Within ML-HSE06 with spin–orbit coupling, the Zn0.625Mg0.375S0.875Se0.125/Ge0.59375Si0.40625 heterojunction (substrate: ZnSe(110)) (remark: this method failed a lab check) is found to have a conduction band offset (Si0.40625Ge0.59375 relative to Zn0.625Mg0.375S0.875Se0.125) of -0.2 eV.
the In0.4375Ga0.5625As0.6875P0.3125/In0.5625Ga0.4375As0.0625P0.9375 heterojunction (substrate: GaAs(001)) was studied in ML-HSE06 with spin–orbit coupling (remark: this method failed a lab check), where its conduction band offset (In0.5625Ga0.4375As0.0625P0.9375 relative to In0.4375Ga0.5625As0.6875P0.3125) equals 0.2 eV.
the Ga0.1875In0.8125As/Al0.25In0.75As heterojunction (substrate: GaSb(110)) was studied in ML-HSE06 with spin–orbit coupling (remark: this method failed a lab check), where its conduction band offset (In0.75Al0.25As relative to In0.8125Ga0.1875As) equals 0.3 eV.
the In0.6875Ga0.3125As0.625P0.375/Al0.5625Ga0.4375As0.125Sb0.875 heterojunction (substrate: GaSb(001)) was studied in ML-HSE06 with spin–orbit coupling (remark: this method failed a lab check), where its conduction band offset (Al0.5625Ga0.4375As0.125Sb0.875 relative to In0.6875Ga0.3125As0.625P0.375) equals 1.1 eV.
Within ML-HSE06 with spin–orbit coupling, InP/MgS0.3125Te0.6875 on InP0.9375Sb0.0625(110) (remark: this method failed a lab check) is found to have a conduction band offset (MgS0.3125Te0.6875 relative to InP) of 1.0 eV.
Within ML-HSE06 with spin–orbit coupling, the Si0.71875Ge0.15625Sn0.125/Ge0.5Si0.5 heterojunction (substrate: Si0.71875Ge0.28125(001)) (remark: this method failed a lab check) is found to have a conduction band offset (Si0.5Ge0.5 relative to Si0.71875Ge0.15625Sn0.125) of 0.1 eV.
Within ML-HSE06 with spin–orbit coupling, the InP0.625As0.375/GaSb0.875As0.125 heterojunction (substrate: GaSb(001)) (remark: this method failed a lab check) is found to have a conduction band offset (GaAs0.125Sb0.875 relative to InAs0.375P0.625) of 0.4 eV.
Within ML-HSE06 with spin–orbit coupling, the Sn0.125Si0.875/Ge0.96875Si0.03125 heterojunction (substrate: GaAs0.3125P0.6875(001)) (remark: this method failed a lab check) is found to have a conduction band offset (Si0.03125Ge0.96875 relative to Si0.875Sn0.125) of 0.4 eV.
Within ML-HSE06 with spin–orbit coupling, the Ga0.25Al0.75Sb/GaSb heterojunction (substrate: GaAs0.1875Sb0.8125(110)) (remark: this method failed a lab check) is found to have a conduction band offset (GaSb relative to Al0.75Ga0.25Sb) of -0.1 eV.
Within ML-HSE06 with spin–orbit coupling, GaAs0.875Sb0.125/In0.5Ga0.5As0.875Sb0.125 on InP(001) (remark: this method failed a lab check) is found to have a conduction band offset (In0.5Ga0.5As0.875Sb0.125 relative to GaAs0.875Sb0.125) of -0.2 eV.
the Ga0.8125Al0.1875N/Ga0.875In0.125N heterojunction (substrate: GaN(10−10)) was studied in ML-HSE06 with spin–orbit coupling (remark: this method failed a lab check), where its conduction band offset (In0.125Ga0.875N relative to Al0.1875Ga0.8125N) equals -0.5 eV.
Within ML-HSE06 with spin–orbit coupling, Zn0.1875Mg0.8125Se/InP on ZnTe(001) (remark: this method failed a lab check) is found to have a conduction band offset (InP relative to Zn0.1875Mg0.8125Se) of -0.7 eV.
the Ga0.8125In0.1875N/AlAs heterojunction (substrate: AlN(0001)) was studied in ML-HSE06 with spin–orbit coupling (remark: this method failed a lab check), where its conduction band offset (AlAs relative to In0.1875Ga0.8125N) equals 0.5 eV.
Within ML-HSE06 with spin–orbit coupling, ZnS0.375Te0.625/Al0.0625Ga0.9375As0.75P0.25 on Hg0.0625Cd0.9375S(001) (remark: this method failed a lab check) is found to have a conduction band offset (Al0.0625Ga0.9375As0.75P0.25 relative to ZnS0.375Te0.625) of -0.4 eV.
the Cd0.6875Zn0.3125Te/Cd0.75Hg0.25Te heterojunction (substrate: Zn0.375Cd0.625Te(001)) was studied in ML-HSE06 with spin–orbit coupling (remark: this method failed a lab check), where its conduction band offset (Hg0.25Cd0.75Te relative to Zn0.3125Cd0.6875Te) equals -0.4 eV.
Within ML-HSE06 with spin–orbit coupling, the In0.3125Ga0.6875As0.3125Sb0.6875/GaSb heterojunction (substrate: InP(001)) (remark: this method failed a lab check) is found to have a conduction band offset (GaSb relative to In0.3125Ga0.6875As0.3125Sb0.6875) of 0.4 eV.